Estimated by a model fitted to DFT

We ran ML-predicted HSE06 on arsenic diffusing interstitially in 4H-carborundum (P6_3mc) (q=-1) and found that its migration barrier is 1.74 eV. When zirconium diffusing interstitially in diamond-cubic carbon (Fd-3m) (q=+4) is calculated with ML-estimated r2SCAN, the migration barrier is 2.59 eV.